ML estimates (not simulated directly):

ML-r2SCAN gives La9Y3Sn9As3Ir8Au4 (space group P-1) an enthalpy of formation of -0.97 eV atom⁻¹.

ML-r2SCAN+rVV10 predicts that amorphous Ge29Te51Se20 (remark: a learned potential made the glass) has a density of 5.07 g cm⁻³.

ML-r2SCAN predicts that Ag3ScO3 (space group No. 167) has an ε_s of 15.9.

ML-r2SCAN predicts that a dilute Ga solute in Ir (space group Fm-3m) has a solution energy relative to the elemental solute of -0.46 eV.

an ML model of a dielectric-dependent hybrid+SOC gives the LaLu0.25Sc0.75O3/LaY0.25Al0.75O3 heterojunction, coherently strained to (001)-oriented SrTiO3 (remark: this method failed a lab check) a valence band step from the second layer to the first layer of 0.28 eV.

ML-r2SCAN+U predicts that CsPtF3 (space group No. 74) has a hole eff. mass of 1.95 mₑ.

ML-r2SCAN+rVV10 gives copper(111) bonded to FeB-type titanium monosilicide (210) (remark: this method failed a lab check) a work of separation W_sep of 3.00 J m-2.

ML-r2SCAN predicts that BaRaLaSbO6 (space group No. 2) has an ε_s of 22.5.

ML-r2SCAN gives the neutral Cu vacancy in Cu2(TaO4)F (space group No. 15) (copper-rich environment) an E_form of 2.68 eV.

ML-r2SCAN gives the (10-12) surface of BeCuAg (space group P-6m2) a surface formation energy of 1.30 J m-2.

an ML model of the study of adsorption in HSE06+D4 (starting from r2SCAN's structures) predicts that the (010) surface of BaNi (space group Cmcm) has a HSE06-D4 E_ad of S of -2.81 eV.

ML-r2SCAN+rVV10 with HSE06 band edges predicts that Al(111) on KBr(110) (rock salt structure) has an electron Schottky barrier of 2.16 eV.

ML-HSE06 predicts that BaWTaO6 (space group P312) has an estimated band gap of 1.72 eV.

ML-HSE06 gives CuGe10As3H9Br2 (space group No. 5) an estimated band gap of 1.21 eV.

ML-r2SCAN+D3 predicts that amorphous Si-Sb (36 at.% Sb, balance Si) (remark: a learned potential made the glass) has an energy of formation (E_form) of -0.12 eV atom⁻¹.

ML-r2SCAN+rVV10 gives Y6SnP2Se3 (space group No. 12) a ħω_p of 3.68 eV.